A fitted model's guesses for materials that may not exist:

We ran ML-r2SCAN on largely disordered Ir3Ru on amorphous ZrO2 with 2 O/nm² between them (remark: a learned potential made the glass; this method failed a lab check) and found that its effective work function is 5.05 eV.